Machine-learning estimates, not calculations

Ti2O(01-11) (P-3m1)/ZrC(100) (Fm-3m) junction | ML-r²SCAN+rVV10 | work of interfacial separation: 2.7 J m-2
P63/mmc AlTi4N3(0001) on P-4m2 InGaAs2(100) [zincblende (110)] | ML-r²SCAN+rVV10 (remark: this method failed a lab check: work of separation) | work of interfacial separation: 2.9 J m-2
C2/m TaAs2(20-1) on P63mc ZnO(10-10) | ML-r²SCAN+rVV10 (remark: this method failed a lab check: work of separation) | work of interfacial separation: 1.1 J m-2
I4/mcm CuAl2(211) on P21/c MoO2(100) | ML-r²SCAN+rVV10 | work of interfacial separation: 1.8 J m-2